Surrogate-model predictions

[ML-estimated r²SCAN+rVV10] Mo₂GaC(101̄0)/K₂Se(110) (remark: this method failed a lab check: work of separation): ideal work of separation = 0.73 J m⁻²
[ML-estimated r²SCAN+rVV10] Rh(111)/InSb(110) (remark: this method failed a lab check: work of separation): ideal work of separation = 2.23 J m⁻²
[ML-estimated r²SCAN+rVV10] HfIr₃(111)/NbAu₂(101̄0): ideal work of separation = 5.72 J m⁻²
[ML-estimated r²SCAN+rVV10] TaN(101̄0) [P6̄m2]/TaB₂(0001): ideal work of separation = 3.76 J m⁻²
[ML-estimated r²SCAN+rVV10] CdAs₂O₆(101̄0)/SrF₂(111): ideal work of separation = 0.64 J m⁻²
[ML-estimated r²SCAN+rVV10] P4/mmm TaRu(111) on Pm-3m BaSnO3(100) (remark: this method failed a lab check: work of separation): ideal work of separation = 3.25 J m⁻²
[ML-estimated r²SCAN+rVV10] Re(0001)/LiO(0001) (remark: this method failed a lab check: work of separation): ideal work of separation = 0.9 J m⁻²
[ML-estimated r²SCAN+rVV10] TmAu(111)/ZnTe(110) (remark: this method failed a lab check: work of separation): ideal work of separation = 1.53 J m⁻²
[ML-estimated r²SCAN+rVV10] P-3m1 Ni2In3(10-10) on Pnma PdGe(111): ideal work of separation = 2.35 J m⁻²
[ML-estimated r²SCAN+rVV10] Co(0001) on NbSi2(0001) (C40 structure) (remark: this method has passed no lab check, and failed one on pairs that react): ideal work of separation = 4.26 J m⁻²
[ML-estimated r²SCAN+rVV10] BaZrO₃(100)/La₂O₂Se(0001): ideal work of separation = 1.22 J m⁻²
[ML-estimated r²SCAN+rVV10] P-6m2 WC(10-11) on P21/c Co2Al9(101): ideal work of separation = 3.74 J m⁻²
[ML-estimated r²SCAN+rVV10] Cu(001)/lithium niobate-structured LiNbO₃(112̄0) (remark: this method failed a lab check: a work of adhesion's change between two substrates): ideal work of separation = 0.91 J m⁻²
[ML-estimated r²SCAN+rVV10] MoB₂(101̄4)/TiB₂(101̄1): ideal work of separation = 3.19 J m⁻²
[ML-estimated r²SCAN+rVV10] Rh(100)/LiCl(100) (remark: this method failed a lab check: work of separation): ideal work of separation = 0.64 J m⁻²
[ML-estimated r²SCAN+rVV10] Ag(001)/B-terminated aluminium diboride-structured ScB₂(112̄1) (remark: this method has passed no lab check, and failed one on pairs that react): ideal work of separation = 2.22 J m⁻²
[ML-estimated r²SCAN+rVV10] AlN(112̄0)/SnS(100): ideal work of separation = 0.59 J m⁻²
[ML-estimated r²SCAN+rVV10] NbIr₃(100)/InAs(100) (remark: this method failed a lab check: work of separation): ideal work of separation = 3.53 J m⁻²
[ML-estimated r²SCAN+rVV10] MoP(101̄0)/Bi₂Ir₂O₇(110): ideal work of separation = 2.19 J m⁻²
[ML-estimated r²SCAN+rVV10] FeGa₃(111)/InAs(111)A: ideal work of separation = 1.73 J m⁻²
[ML-estimated r²SCAN+rVV10] Hf(0001)/Mo₃Ge(100): ideal work of separation = 4.37 J m⁻²
[ML-estimated r²SCAN+rVV10] Mo₃Al₂C(110)/CoGa(110): ideal work of separation = 3.48 J m⁻²
[ML-estimated r²SCAN+rVV10] Imma BaAg2(011) on Fm-3m KCl(100) (remark: this method failed a lab check: work of separation): ideal work of separation = 0.39 J m⁻²
[ML-estimated r²SCAN+rVV10] Nb₃Si(100)/Fe₂B(001): ideal work of separation = 4.57 J m⁻²